Properties predicted by machine learning for known or invented materials (not calculations).

Crystal & Space group & Functional & Predicted band gap E$_{g}$ [eV] \\
\hline
LiMnSe$_{2}$ & Pbcn & ML-hybrid DFT (HSE06) & 0.00 \\